Estimated by a model fitted to DFT

| formula | theory | ideal work of separation (W_sep) [J/m^2] |
|---|---|---|
| Ti5Al2C3(0001) (R-3m)/Zr5Ge3(10-10) (P63/mcm) interface | surrogate r2SCAN+rVV10 | 3.84 |
| P6/mmm TaB2(0001) on I4/mmm WSi2(110) | surrogate r2SCAN+rVV10 | 5.23 |